## tantalum nitride TaN [P6_3/mmc]
ML-r2SCAN results
electrical resistivity at 300 K: 16.8 μΩ·cm

## Ce3Zn2Co2Si2Ni2 [Immm]
ML-r2SCAN results
electrical resistivity at 300 K: 80 μΩ·cm

## Sc5In3Sn2 intermetallic [Fmm2]
ML-r2SCAN results
electrical resistivity at 300 K: 55 μΩ·cm

## Pt3P4 [P-1]
ML-r2SCAN results
electrical resistivity at 300 K: 25.6 μΩ·cm

## Cu3Sn [Pmmn]
ML-PBEsol + SOC results
electrical resistivity at 300 K: 6.4 μΩ·cm

## Tm2NiAs2 [P63/mmc]
ML-r2SCAN results
electrical resistivity at 300 K: 54 μΩ·cm

## Ti5Pd4 intermetallic [P321]
ML-PBEsol results
electrical resistivity at 300 K: 104 μΩ·cm

## barium gallium germanide BaGaGe [P6_3/mmc]
ML-r2SCAN results
electrical resistivity at 300 K: 119 μΩ·cm